{"formula": "β-Al1.25In0.5Ga0.25O3/β-(AlxGa1−x)2O3 (x = 0.75) grown on β-Al0.5In0.5GaO3(−201)", "xc": "an ML model of a dielectric-dependent hybrid + spin-orbit coupling", "remark": "this method failed a lab check", "valence band offset (β-Al1.25In0.5Ga0.25O3 relative to β-Al1.5Ga0.5O3) [eV]": 0.33}
{"formula": "P6422 TaSi2(0001) on P3121 Te(10-10)", "xc": "ML-r2SCAN+rVV10 with HSE06 band edges", "remark": "this method failed a lab check", "Ec − EF at the interface [eV]": 0.35}
{"formula": "Sc4Mg3P2", "sg": "P2/m", "case": "(001) surface", "xc": "ML-r²SCAN", "work function φ [eV]": 3.53}
{"formula": "Al3MgSiN5", "sg": "#4", "case": "(10-2) slab", "xc": "ML-r²SCAN", "surface energy σ [J/m^2]": 2.15}
{"formula": "ScAsS3", "sg": "#62", "case": "Sn-for-As substitution", "xc": "ML-HSE06", "remark": "further charges may be stable", "acceptor level (-/0) above Ev [eV]": 0.59}
{"formula": "Mn4SiTe2", "sg": "#139", "xc": "ML-r²SCAN", "average LTC at 300 K excluding isotope scattering, from r2SCAN Boltzmann transport calculations [W/(m K)]": 3.6}
{"formula": "ZrC (100)/WSSe monolayer (S side down) contact", "xc": "ML-r2SCAN+rVV10 with HSE06 band edges", "remark": "this method failed a lab check", "Ec − EF at the interface [eV]": 0.20}
{"formula": "a-Sn0.62Si0.32Ta0.06O2.03", "xc": "ML-r²SCAN", "remark": "a learned potential made the glass", "per-atom formation energy [eV atom⁻¹]": -2.31}